Estimates for ideal, clean interfaces

Sr₃SnO(100) on top of CoPt(100) by ML-predicted r2SCAN+rVV10 => work of separation 2.78 J/m²
LaMg₃(110) on top of ZnGa₂Se₄(100) by ML-predicted r2SCAN+rVV10 (remark: this method failed a lab check: work of separation) => work of separation 1.37 J/m²
Zr₅Ge₃(101̄0) on top of Hf(0001) by ML-predicted r2SCAN+rVV10 => work of separation 3.77 J/m²
RuO₂(110) on top of TiSe(101̄0) by ML-predicted r2SCAN+rVV10 => work of separation 1.85 J/m²
I-42d MgSiAs2(110) on I4/mcm TlInTe2(110) by ML-predicted r2SCAN+rVV10 => work of separation 0.97 J/m²
Fe(110) on top of AgAlTe₂(110) by ML-predicted r2SCAN+rVV10 (remark: this method failed a lab check: work of separation) => work of separation 1.75 J/m²
AgGaTe₂(110) on top of MgF₂(100) by ML-predicted r2SCAN+rVV10 => work of separation 0.33 J/m²
Si-terminated Ti₃SiC₂(0001) with an Os(0001) overlayer by ML-predicted r2SCAN+rVV10 (remark: this method has passed no lab check, and failed one on pairs that react) => work of separation 4.63 J/m²
RuSi(100) on top of Sr₄As₂O(001) by ML-predicted r2SCAN+rVV10 => work of separation 1.93 J/m²
Pm-3m ZrRh3(110) on P63/mmc Ti2GaN(0001) by ML-predicted r2SCAN+rVV10 => work of separation 5.42 J/m²
Pm-3n Nb3Te(110) on Im-3m Nb(110) by ML-predicted r2SCAN+rVV10 => work of separation 4.36 J/m²
Co₂MnSi(110) on top of KMgF₃(110) by ML-predicted r2SCAN+rVV10 (remark: this method failed a lab check: work of separation) => work of separation 0.64 J/m²
FeRh(110) on top of FePt(101) by ML-predicted r2SCAN+rVV10 => work of separation 4.29 J/m²
Fe₂B(001) on top of CdP₂(010) by ML-predicted r2SCAN+rVV10 (remark: this method failed a lab check: work of separation) => work of separation 2.56 J/m²
SiTe₂(0001) on top of Ba₃V₂O₈(0001) by ML-predicted r2SCAN+rVV10 (remark: this method failed a lab check: work of separation) => work of separation 0.29 J/m²
InGaSb₂(001) [zincblende (100)] on top of Ca₄Al₆O₁₃(100) by ML-predicted r2SCAN+rVV10 => work of separation 0.81 J/m²
Ni₃Si(111) on top of In(101) by ML-predicted r2SCAN+rVV10 => work of separation 2.33 J/m²
IrO₂(110) on top of HfIr₃(100) by ML-predicted r2SCAN+rVV10 => work of separation 4 J/m²
R32 Ni3S2(01-12) on P-3m1 PdTe2(0001) by ML-predicted r2SCAN+rVV10 => work of separation 1.49 J/m²
YCo₅(0001) on top of CeO₂(111) by ML-predicted r2SCAN+rVV10 (remark: this method failed a lab check: work of separation) => work of separation 2.24 J/m²
Co₂MnSi(110) on top of Nb₆C₅(021) by ML-predicted r2SCAN+rVV10 => work of separation 3.15 J/m²
SrCuAs(101̄2) on top of Xe(100) by ML-predicted r2SCAN+rVV10 => work of separation 0.19 J/m²
SrNbO₃(010) on top of LiPb(101̄1) by ML-predicted r2SCAN+rVV10 => work of separation 1.34 J/m²
I4/m Nb5Te4(100) on Cmcm Zr3AlN(001) by ML-predicted r2SCAN+rVV10 => work of separation 0.98 J/m²